Estimated by a model fitted to DFT

With ML-estimated r2SCAN+rVV10, we obtain for rhombohedral Y<sub>2</sub>C(0001) grown on L12 VIr<sub>3</sub>(110) an ideal work of separation of 3.96 J/m^2.